Surrogate-model predictions

I4₁/a SrMoO₄ (001)/Fm3̄m Cs₂TeBr₆ (100) interface; surrogate r²SCAN+rVV10; ideal work of separation (W_sep): 0.23 J/m2
Mo (110)–LaB₆ (111) (calcium hexaboride structure) interface; surrogate r²SCAN+rVV10 (remark: this method has passed no lab check, and failed one on pairs that react); separation work: 3.34 J/m2
P6/mmm ScB₂ (101̄1)/Fm3̄m Ir (110) interface; surrogate r²SCAN+rVV10; ideal work of separation (W_sep): 4.79 J/m2
P6₃/mmc Mg (101̄0)/Pmn2₁ Cu₂MgSiSe₄ (010) interface; surrogate r²SCAN+rVV10 (remark: this method failed a lab check: work of separation); ideal work of separation (W_sep): 0.72 J/m2
Cmcm ScGe (010)/P3̄m1 SnSe₂ (0001) interface; surrogate r²SCAN+rVV10 (remark: this method failed a lab check: work of separation); ideal work of separation (W_sep): 1.63 J/m2
I4/mmm TaNi₂ (112)/P4₂/mnm FeF₂ (001) interface; surrogate r²SCAN+rVV10 (remark: this method failed a lab check: work of separation); ideal work of separation (W_sep): 2.93 J/m2
Pnma Pt3Ge2(001) on Cmcm YSi(010); surrogate r²SCAN+rVV10; ideal work of separation (W_sep): 2.43 J/m2
P63/mmc Nd(0001) on Im-3m Mo(110); surrogate r²SCAN+rVV10; ideal work of separation (W_sep): 3.27 J/m2
Pnma NiSi (001)/P6/mmm ThNi₂ (0001) interface; surrogate r²SCAN+rVV10; ideal work of separation (W_sep): 4.3 J/m2
C2/m Ni3Sn4(20-1) on Cmcm TiSi2(021); surrogate r²SCAN+rVV10; ideal work of separation (W_sep): 2.67 J/m2
Pm3̄m KTaO₃ (110)/P4₂/mnm ZnF₂ (100) interface; surrogate r²SCAN+rVV10; ideal work of separation (W_sep): 1.59 J/m2
I4/m Zr5Te4(110) on Fm-3m Rh(110); surrogate r²SCAN+rVV10; ideal work of separation (W_sep): 2.79 J/m2
Cu (111)–LaAlO₃ (112̄0) (rhombohedral perovskite structure) interface; surrogate r²SCAN+rVV10 (remark: this method failed a lab check: a work of adhesion's change between two substrates); separation work: 1.04 J/m2
P4/nmm SrHCl (001)/C2/c NdB₃O₆ (101̄) interface; surrogate r²SCAN+rVV10; ideal work of separation (W_sep): 0.32 J/m2
Fd3̄m LiZn (110)/R3̄m RbHoSe₂ (101̄4) interface; surrogate r²SCAN+rVV10 (remark: this method failed a lab check: work of separation); ideal work of separation (W_sep): 0.81 J/m2
Cr (110)–O-terminated PtCoO₂ (0001) (delafossite structure) interface; surrogate r²SCAN+rVV10 (remark: this method has passed no lab check, and failed one on pairs that react); separation work: 4.62 J/m2
Fd3̄m YPt₂ (111)/Fd3̄m YIr₂ (111) interface; surrogate r²SCAN+rVV10; ideal work of separation (W_sep): 4.8 J/m2
Fm3̄m Pd (110)/Pnma Bi₂S₃ (100) interface; surrogate r²SCAN+rVV10 (remark: this method failed a lab check: work of separation); ideal work of separation (W_sep): 1.96 J/m2
P4/mmm TiAl (101)/I4̄3d Cu₁₅Si₄ (110) interface; surrogate r²SCAN+rVV10; ideal work of separation (W_sep): 3.33 J/m2
Cmcm YGe₃ (010)/Pm3̄m MgPd (111) interface; surrogate r²SCAN+rVV10; ideal work of separation (W_sep): 2.92 J/m2
Fd-3m Bi2Ru2O7(110) on Fm-3m Cs2TeCl6(110); surrogate r²SCAN+rVV10 (remark: this method failed a lab check: work of separation); ideal work of separation (W_sep): 0.57 J/m2
P63/mmc Cd(0001) on P63/mmc MgMoN2(0001); surrogate r²SCAN+rVV10 (remark: this method failed a lab check: work of separation); ideal work of separation (W_sep): 1.45 J/m2
P3̄m1 ZrTe₂ (0001)/C2/c ZnSiO₃ (110) interface; surrogate r²SCAN+rVV10 (remark: this method failed a lab check: work of separation); ideal work of separation (W_sep): 0.3 J/m2
F4̄3m ZnTe (110)/P6₃mc BeO (112̄0) interface; surrogate r²SCAN+rVV10; ideal work of separation (W_sep): 0.22 J/m2